{"compound": "Ac2Sr2Te2SeS2", "space_group": "P-4m2", "method": "an ML model of an optimally tuned hybrid with spin-orbit coupling", "predicted bandgap energy [eV]": 2.47}
{"compound": "sodium tantalate/lead metastannate heterojunction, coherently strained to (001)-oriented KNbO3", "method": "an ML model of a dielectric-dependent hybrid+SOC", "remark": "this method failed a lab check", "conduction band discontinuity ΔEc (positive if higher in PbSnO3) [eV]": -0.27}